Machine-learning estimates, not calculations

surrogate r2SCAN+rVV10 predicts that the Au(111)/SrSi6N8(110) interface (remark: this method failed a lab check: work of separation) has a work of separation (WoS) of 2.02 J m⁻².